A fitted model's guesses (not first-principles results):

We ran ML-r2SCAN+rVV10 and r2SCAN on hexagonal NaSrBi (space group P-62m) and found that its Fröhlich coupling constant α for holes is 0.70.

When orthorhombic sodium chromate (space group Pnma) is calculated with ML-r2SCAN meta-GGA, the Fröhlich coupling constant α for holes is 8.5.

When monoclinic Ba8Ca4In6Se15S6 (space group C2/c) is calculated with ML-r2SCAN+rVV10 and r2SCAN, the Fröhlich coupling constant α for holes is 3.03.

We ran ML-r2SCAN meta-GGA on SrMgTiGeO6 (space group P212121) and found that its Fröhlich coupling constant α for holes is 7.1.

We ran ML-r2SCAN meta-GGA on Rh2MgSiSe4 (space group I-42m) and found that its Fröhlich coupling constant α for holes is 0.39.

When monoclinic Sc3TlTe2S4 (space group C2/c) is calculated with ML-r2SCAN+rVV10 and r2SCAN, the Fröhlich coupling constant α for holes is 1.09.

We ran ML-r2SCAN+rVV10 and r2SCAN on rhombohedral ordered ZnTe0.5Se0.5 (space group R3m) and found that its Fröhlich coupling constant α for holes is 0.61.

We ran ML-r2SCAN+rVV10 and r2SCAN on Bi4O3S3 (space group Cm) and found that its Fröhlich coupling constant α for holes is 1.96.